Estimates for ideal, clean interfaces

Y₂SiO₅(001) (X2 oxyorthosilicate type) covered by Ag(111) | surrogate r2SCAN+rVV10 (remark: this method failed a lab check: a work of adhesion's change between two substrates) | interfacial cleavage energy: 0.74 J m-2
NdZn(110)/TiB(001) interface | surrogate r2SCAN+rVV10 | work of separation (WoS): 3.16 J m-2
HoTl(100)/TaN(10-11) [P-6m2] interface | surrogate r2SCAN+rVV10 | work of separation (WoS): 3.57 J m-2
P4132 Ta3Al2C(100) on Im-3m W(110) | surrogate r2SCAN+rVV10 | work of separation (WoS): 4.89 J m-2
ScSb(100)/PtGe₂(110) interface | surrogate r2SCAN+rVV10 | work of separation (WoS): 0.99 J m-2
Ni₃P(100)/AuZn(100) interface | surrogate r2SCAN+rVV10 | work of separation (WoS): 3.29 J m-2
NaScO₂(0001)/ZnO(0001)A interface | surrogate r2SCAN+rVV10 | work of separation (WoS): 1.52 J m-2
Bi₂Ru₂O₇(111)/ScS(100) interface | surrogate r2SCAN+rVV10 | work of separation (WoS): 3.17 J m-2
ZrO2-ended BaZrO₃(001) (cubic perovskite type) covered by Ir(111) | surrogate r2SCAN+rVV10 (remark: this method failed a lab check: a work of adhesion's change between two substrates) | interfacial cleavage energy: 1.32 J m-2
Pm-3m TmIn3(110) on Fm-3m TbTe(100) | surrogate r2SCAN+rVV10 | work of separation (WoS): 1.14 J m-2
RbBr(100)/MgIn₂S₄(100) interface | surrogate r2SCAN+rVV10 | work of separation (WoS): 0.21 J m-2
LaMg₂(111)/RuAl(100) interface | surrogate r2SCAN+rVV10 | work of separation (WoS): 4.17 J m-2
Nb₅N₆(0001)/LaN(100) interface | surrogate r2SCAN+rVV10 (remark: this method failed a lab check: work of separation) | work of separation (WoS): 1.94 J m-2
Fd-3m LaNi2(111) on P63/mmc CaIn2P2(0001) | surrogate r2SCAN+rVV10 (remark: this method failed a lab check: work of separation) | work of separation (WoS): 2.08 J m-2
monoclinic MoO₂(100)/ZrH₂(112) interface | surrogate r2SCAN+rVV10 | work of separation (WoS): 2.53 J m-2
Sr₂GeSe₄(010)/K₂S₃(100) interface | surrogate r2SCAN+rVV10 | work of separation (WoS): 0.76 J m-2
NiMnSb(100)/IrSi(101) interface | surrogate r2SCAN+rVV10 | work of separation (WoS): 3.09 J m-2
MgAu(100)/ZrRu(110) interface | surrogate r2SCAN+rVV10 | work of separation (WoS): 2.93 J m-2
ZrW₂(110)/MgO₂H₂(0001) interface | surrogate r2SCAN+rVV10 (remark: this method failed a lab check: work of separation) | work of separation (WoS): 1.12 J m-2
Zr-ended ZrB₂(0001) (aluminium diboride type) covered by Ag(001) | surrogate r2SCAN+rVV10 (remark: this method has passed no lab check, and failed one on pairs that react) | interfacial cleavage energy: 3.29 J m-2
Mo₃Te₄(10-11)/TaC(100) interface | surrogate r2SCAN+rVV10 | work of separation (WoS): 1 J m-2
Mg(10-10)/PdCu₃(111) interface | surrogate r2SCAN+rVV10 | work of separation (WoS): 2.55 J m-2
Pt(111)/AlF₃(10-14) interface | surrogate r2SCAN+rVV10 (remark: this method failed a lab check: work of separation) | work of separation (WoS): 0.5 J m-2
NbO(100)/Mo₂N(001) interface | surrogate r2SCAN+rVV10 | work of separation (WoS): 5.07 J m-2